Rough figures, taken from calculations and perturbed at random

According to approximate HSE06, a N atom occupying an O site in monoclinic HfO2 has a thermodynamic charge transition level (+4/+2) from the valence band of 1.44 eV.
According to approximate HSE06, Ti at a Si site paired with a C_i interstitial in 4H-SiC in P63mc has a ε(+2/0) − E_V of 1.02 eV.
According to approximate HSE06, the C_O-Ti_Hf pair in HfZrO4 in Pc (an ordered alloy) (remark: the host may rearrange around C_O–Ti_Hf(+6); C_O–Ti_Hf(+6) may not be converged; the host may rearrange around C_O–Ti_Hf(+4)) has a location of ε(+6/+4) above the valence band edge of 2.59 eV.